Formula & Symmetry & Theory & Modulus of rigidity [GPa] \\
\hline
SiOSe & I212121 & ML-r²SCAN & 27 \\